Approximate values: calculated results with some random noise added.

For reference, the approximate r2SCAN meta-GGA complex binding energy ((Nb<sub>Zr</sub>-H<sub>i</sub>)<sup>-2</sup> formed from Nb<sub>Zr</sub><sup>-1</sup> + H<sub>i</sub><sup>-1</sup>, > 0 is attractive) for the H<sub>i</sub>–Nb<sub>Zr</sub> center in baddeleyite (ZrO<sub>2</sub>) is 0.03 eV.
The approximate HSE06 hybrid DFT prediction for the complex binding energy (E<sub>F</sub> at midgap, > 0 is attractive) of Al on Hf's site next to Nb on Hf's site in monoclinic HfO2 (P21/c) is about 0.26 eV.
What does approximate HSE06 hybrid DFT give for the complex binding energy ((C<sub>Al</sub>-La<sub>Al</sub>)<sup>-4</sup> formed from C<sub>Al</sub><sup>-3</sup> + La<sub>Al</sub><sup>0</sup> + e⁻, > 0 is attractive) of C on Al's site next to La on Al's site in α-Al2O3 (R-3c) (remark: C_Al–La_Al(-4) has rearranged away from the named sites; the host may rearrange around C_Al–La_Al(-4); C_Al–La_Al(-4) may not be converged; the host may rearrange around C_Al(-3))? 2.59 eV.
Our approximate HSE06 hybrid DFT estimate of the complex binding energy ((N<sub>S</sub>-Nb<sub>W</sub>)<sup>-1</sup> formed from N<sub>S</sub><sup>0</sup> + Nb<sub>W</sub><sup>-1</sup>, > 0 is attractive) for the Nb<sub>W</sub>–N<sub>S</sub> center in 2H-WS<sub>2</sub> (P6<sub>3</sub>/mmc, hexagonal) is 0.36 eV.
